* C20H22Fe2N2O8 [P-1]: ML-r2SCAN+rVV10 estimated band gap 2.0 eV
* NbCrCa2O6 [P63/mmc], (10-10)-oriented surface, from the bulk band edges: ML-r2SCAN+U ionisation energy 4.9 eV
* Re in the Cu matrix (T = 500 K): ML-DFT (r2SCAN) Gibbs free energy of grain boundary segregation -0.3 eV
* Rb8FeSb7O16 [C2]: ML-r2SCAN+rVV10 estimated band gap 1.9 eV
* silver(001)/molybdenum trioxide (100) interface: ML-r2SCAN+rVV10 (remark: this method failed a lab check) work of separation 0.8 J/m2
* Rh4TlMg4Cs7O24 [P21/c]: ML-hybrid DFT (HSE06) estimated band gap 1.3 eV
* NaTlTe [C2/c]: ML-optB86b-vdW estimated band gap 1.0 eV
* YIr2P2 [P4/nmm]: ML-DFT-PBEsol electron-phonon resistivity at 300 K 59 micro-ohm cm
* Al13Ti5Co2 [P4/mmm], (100)-oriented surface: ML-DFT (r2SCAN) surface formation energy 1.8 J/m2
* Mn2TiO4 [P4322]: ML-DFT (r2SCAN) estimated band gap 1.2 eV
* CdAl2As2Te [P3m1]: ML-r2SCAN+rVV10 B_0 62 GPa
* MnY3O7 [P21]: ML-r2SCAN+U electron band mass 9 m_0
* Sr7GeN6 [Pbcn]: ML-hybrid DFT (HSE06) clamped-ion dielectric permittivity ε(∞) 5.4
* Ga2Pt4NiMg [P4/mmm]: ML-DFT (r2SCAN) ΔE_f -0.6 eV atom⁻¹
* Al3Ba3N5 [P213]: ML-DFT (r2SCAN) m_h 5 m_0
* Th2PtZn [Fm-3m]: ML-DFT (r2SCAN) Drude plasma energy ħΩ_p 4.4 eV